crystal; space group; functional; elastic constant C44 [GPa]
CuAsP2S6; P-1, #2; ML-r2SCAN+rVV10; 14.0